# Neural-network predictions for materials that may not exist (not simulated directly)

Calculations on I4/mcm TlInSe2(100) on I-42d MgSiAs2(110) with ML-r2SCAN+rVV10 (remark: this method failed a lab check) yield a W_sep of 0.5 J m-2.
With ML-r2SCAN+rVV10 with HSE06 band edges, we obtain for antimony(0001) bonded to tungsten trioxide (001) a Schottky barrier to the conduction band of 0.4 eV.
With ML-r2SCAN+rVV10, we obtain for glassy boron niobium zirconium oxide (Nb/(B+Nb+Zr) = 0.18, Zr/(B+Nb+Zr) = 0.15) (remark: a learned potential made the glass) a formation energy per atom of -2.7 eV per atom.
With ML-r2SCAN+rVV10 with HSE06 band edges, we obtain for CsAuCl3(112) (I4/mmm) grown on ditellurium pentoxide (100) (P21) a VBO (film relative to the substrate) of 2.2 eV.
Calculations on I41/amd Sn(100) on P-3m1 SrMg2N2(0001), fit 2 with ML-r2SCAN+rVV10 (remark: this method failed a lab check) yield a W_sep of 0.8 J m-2.
With ML-DFT-r2SCAN, we obtain for a neutral vacant Th site in ThRhC2 [Amm2] (Th-rich limit) an E_form of 4.5 eV.
Calculations on a neutral vacant Li site in LiSr3OsO6 [C2/c] (Li-rich limit) with ML-DFT-r2SCAN yield an E_form of 3.2 eV.
Calculations on O migration by the vacancy mechanism in CoVO2 [R-3m] (path: the easiest) with ML-r2SCAN+U on a learned potential's paths yield a migration energy of 1.8 eV.
With ML-r2SCAN with HSE06's shift, we obtain for amorphous Y53Mo27Ti20 oxide (remark: a learned potential made the glass; this method failed a lab check) an estimated optical band gap (Tauc) of 4.1 eV.
Calculations on GePSe [Pnna] with ML-r2SCAN+rVV10 yield a total (electronic + ionic) dielectric constant of 10.
Calculations on glassy tin magnesium germanium oxide (Mg/(Sn+Mg+Ge) = 0.32, Ge/(Sn+Mg+Ge) = 0.22) with ML-r2SCAN+rVV10 (remark: a learned potential made the glass) yield a density of 5.3 g/cm³.
With ML-r2SCAN+rVV10 with HSE06 band edges, we obtain for a MnIr(110) (P4/mmm)/rubidium auride oxide (110) (Pm-3m) Schottky contact (remark: this method failed a lab check) a Schottky barrier to the conduction band of 0.4 eV.
With ML-DFT-r2SCAN, we obtain for the zinc oxide (000-1)/HfOs interface an interface energy of -1.5 J m-2.
Calculations on Hf5FeIn2 [I4/mcm] with ML-DFT-r2SCAN yield an estimated energy band gap of 0.0 eV.
Calculations on the 1T-TaSe2/1L-SnS2 contact with ML-r2SCAN+rVV10 with HSE06 band edges (remark: this method failed a lab check) yield a Schottky barrier to the conduction band of 0.3 eV.
With ML-r2SCAN+rVV10, we obtain for Co2MnGa(110) (Fm-3m) covered by tantalum carbide (100) (Fm-3m) (remark: this method failed a lab check) a W_sep of 3.0 J m-2.
With ML-DFT-r2SCAN, we obtain for OsTcS4 [P21/c] a K_0 of 173 GPa.
With ML-DFT-r2SCAN, we obtain for an amorphous SiO2–HfO2 dielectric stack incorporating a layer of Ba–Eu–O with cation fractions of 50% Ba and 50% Eu (remark: a learned potential made the glass; this method failed a lab check; the HfO2 is largely crystalline) a threshold voltage shift ΔV_th of -0.97 V.
With ML-r2SCAN with HSE06's shift, we obtain for glassy bismuth tellurium oxide (Te/(Bi+Te) = 0.47) (remark: a learned potential made the glass; this method failed a lab check) an estimated optical band gap (Tauc) of 3.5 eV.
With ML-r2SCAN+rVV10 with HSE06 band edges, we obtain for aluminum(001) bonded to yttrium orthoaluminate (001) a Schottky barrier to the conduction band of 2.8 eV.
Calculations on a vacant Ca site in Ca8Ta4SiO16 [P-1] (at the defect's most favorable μ limit) with ML-r2SCAN with HSE06 band edges (remark: further charges may be stable) yield a formation energy for E_F in the middle of the band gap of 0.1 eV.
Calculations on Cmc21 WP2(021) on R-3m Ca2PI(0001) with ML-r2SCAN+rVV10 with HSE06 band edges (remark: this method failed a lab check) yield a Schottky barrier to the conduction band of 1.6 eV.
Calculations on Os11NiSi12 [P1] with ML-r2SCAN, quasi-harmonic to first order yield a r2SCAN-calculated average linear thermal expansivity at room temperature of 4 10⁻⁶/K.
Calculations on the arsenic(0001)/1L-GaSe contact with ML-r2SCAN+rVV10 yield a rigid work of separation of 0.2 J m-2.
With ML-r2SCAN with HSE06 band edges, we obtain for the boron arsenide (001)/HfRh interface (remark: this method failed a lab check) a Schottky barrier to the conduction band of 1.2 eV.
With ML-r2SCAN+U+rVV10, we obtain for NaLiPuCl6 [P-31c] (remark: without LO-TO splitting) an ω_max(Γ) of 329 cm⁻¹.
With ML-DFT-r2SCAN, we obtain for Sr7Al4Sn9 [Fmm2] an estimated energy band gap of 0.0 eV.
Calculations on a crystalline Ta3ZrN4 electrode on a-Al2O3, with 2 O/nm² at the interface with ML-DFT-r2SCAN (remark: a learned potential made the glass) yield an unrelaxed work of adhesion of 1.7 J m-2.
Calculations on Mg on H-terminated diamond(110) with ML-DFT-r2SCAN yield an interface energy of -0.2 J m-2.
With ML-HSE06 on a learned potential's paths, we obtain for vacancy-mediated O self-diffusion in Li8RhO6 [R-3] (ion charge: -2, path: the easiest) a migration energy of 1.3 eV.
With ML-BEEF-vdW, on RPBE's structures, we obtain for the (01-11) surface of CaScNi2P2 [P-3m1] an E_ads(H) from BEEF-vdW of -0.5 eV.
With ML-DFT-r2SCAN, we obtain for ErBi2O4Cl [P4/mmm] a total (electronic + ionic) dielectric constant of 24.